Surrogate-model predictions

[surrogate r²SCAN+rVV10] hexagonal NiAs(101̄1) on a cubic RuS₂(100) substrate (remark: this method failed a lab check: work of separation): work of separation = 1.52 J/m²